Machine-learning estimates for materials that may not exist.

Task: estimate the ML-r2SCAN result for hexagonal CoNb$_{3}$B$_{8}$ (space group P6/mmm).
Answer: daylight transmittance of a 10 nm film 22 %

Task: estimate the ML-r2SCAN result for monoclinic CuIr$_{3}$Pd$_{4}$ (space group C2/m).
Answer: daylight transmittance of a 10 nm film 14 %

Q: What does ML-r²SCAN+rVV10 give for Ti2PdSe3S3 (space group C2/m)?
A: The daylight transmittance of a 10 nm film is 36 %.

Task: estimate the ML-r2SCAN result for cubic Fe$_{4}$Al$_{8}$TaZr$_{2}$La$_{3}$Ge$_{6}$ (space group P$\bar{4}$3m).
Answer: daylight transmittance of a 10 nm film 21 %

Q: What does ML-r2SCAN give for BaGaPd3 (space group Cmcm)?
A: The daylight transmittance of a 10 nm film is 27 %.

Q: What does ML-r2SCAN give for triclinic Rh$_{7}$Bi$_{4}$ReCa$_{8}$ (space group P$\bar{1}$)?
A: The daylight transmittance of a 10 nm film is 29 %.

Q: What does ML-r2SCAN give for hexagonal SnCuDy (space group P6$_{3}$mc)?
A: The daylight transmittance of a 10 nm film is 17 %.

Q: What does ML-r2SCAN give for monoclinic BaSnY (space group C2/m)?
A: The daylight transmittance of a 10 nm film is 32 %.

Task: estimate the ML-r2SCAN result for Ca5Pd4In (space group P4/mmm).
Answer: daylight transmittance of a 10 nm film 48 %

Q: What does ML-r2SCAN give for orthorhombic Au$_{7}$Ca$_{3}$B$_{2}$ (space group Pbam)?
A: The daylight transmittance of a 10 nm film is 36 %.

Task: estimate the ML-r2SCAN result for orthorhombic MgY$_{4}$Si$_{3}$ (space group Pmm2).
Answer: daylight transmittance of a 10 nm film 32 %

Task: estimate the ML-r2SCAN result for hexagonal Pb$_{3}$Y$_{10}$Te$_{3}$ (space group P$\bar{6}$2m).
Answer: daylight transmittance of a 10 nm film 33 %

Q: What does ML-r2SCAN give for CaLaMgPt (space group P4mm)?
A: The daylight transmittance of a 10 nm film is 38 %.

Q: What does ML-r2SCAN give for orthorhombic BiIn$_{2}$Rh$_{3}$Y$_{3}$ (space group Amm2)?
A: The daylight transmittance of a 10 nm film is 26 %.

Task: estimate the ML-r2SCAN result for Sc3GeC (space group Imma).
Answer: daylight transmittance of a 10 nm film 29 %

Task: estimate the ML-r²SCAN+rVV10 result for trigonal Bi$_{3}$Y$_{2}$La (space group P$\bar{3}$m1).
Answer: daylight transmittance of a 10 nm film 33 %